Output of a DFT surrogate (not simulated directly)

| Formula | Symmetry | Theory | Result |
|---|---|---|---|
| Tl2Zn3CoSeS3 | P21 | ML-r²SCAN shifted to the HSE06 gap | birefringence at 589 nm 0.172 |
| tetragonal Ni₈As | I4/mmm | ML-DFT (r2SCAN) | spin polarisation of current 42 % |
| orthorhombic AuPtB₃ | Cmcm | ML-DFT (r2SCAN) | interband ε2 (0.5 eV) 14.9 |
| triclinic FCoAg₅ | P1̄ | ML-DFT (r2SCAN) | permittivity at 633 nm (ε2) 14.4 |
| Sn2PO4 | C2 | ML-DFT (r2SCAN) | universal anisotropy index 2.14 |
| cubic TaCoRuAl | F4̄3m | ML-DFT (r2SCAN) | largest shear d 4.4 pC/N |
| Ca3CuAu6Ge4 | Imm2 | ML-DFT (r2SCAN) | resistivity times mean free path along worst axis 36.0 ×10⁻¹⁶ Ω m² |
| orthorhombic TiTa₃C₄ | Cmmm | ML-DFT (r2SCAN) | formation energy with spin-orbit coupling -0.81 eV/atom |
| hexagonal Mg₃Rh₃Al₂B | P6̄2m | ML-DFT (r2SCAN) | Young's modulus 167 GPa |
| trigonal RbKUBr₆ | P3̄1c | ML-r²SCAN+U shifted to the HSE06 gap | direct absorption at 589 nm 0.0 per μm |
| rhombohedral LaIn₄SnB₂Ir₂ | R3̄m | ML-DFT (r2SCAN) | lowest plasmon 13.5 eV |
| triclinic Rb₃CeNp₂S₆ | P1̄ | ML-r²SCAN+rVV10 | hole density of states mass 9.0 m_e |